# Surrogate-model predictions for materials that may not exist (not calculations)

At the ML-r²SCAN level, Ga2 Hf2 La1 Pd1 (space group Cmmm, No. 65) shows a Re εr at 633 nm wavelength of 0.0.
At the ML-r²SCAN level, Li1 Si1 Sm1 (space group P-62m, No. 189) shows a Re εr at 633 nm wavelength of 11.3.